Estimates from a network trained on simulations for materials that may not exist (not first-principles results):

## Mg7Ga3PdN (space group R-3m)
ML-r2SCAN meta-GGA results
single-crystal elastic constant C33: 121 GPa

## ZrBe3Co9Si13 (space group Pnma)
ML-r2SCAN meta-GGA results
single-crystal elastic constant C33: 369 GPa

## Ca2MnPtO6 (space group P21/c)
ML-r2SCAN+U results
single-crystal elastic constant C33: 295 GPa

## ZrAu5Pt (space group I-4m2)
ML-r2SCAN meta-GGA results
single-crystal elastic constant C33: 225 GPa